Surrogate-model predictions

- Pm-3m Pd3Sn(100) with a Fm-3m InTe(100) overlayer: ML-predicted r2SCAN+rVV10 interfacial work of separation 2.17 J/m²
- P6_3/mmc Ti2AlN(0001) with a P6/mmm YB2(10-10) overlayer: ML-predicted r2SCAN+rVV10 interfacial work of separation 5.84 J/m²
- F-43m InP(100) with a F-43m CuI(100) overlayer: ML-predicted r2SCAN+rVV10 interfacial work of separation 1.53 J/m²
- C2/c SnNb2O6(100) on P3221 SiO2(10-10): ML-predicted r2SCAN+rVV10 interfacial work of separation 2.03 J/m²